Predictions of a model fitted to DFT for real and hypothetical materials (not simulated directly):

Task: estimate the ML model of a learned potential result for amorphous Mg44Al38Si18 oxide.
Answer: density ρ 2.78 g/cm3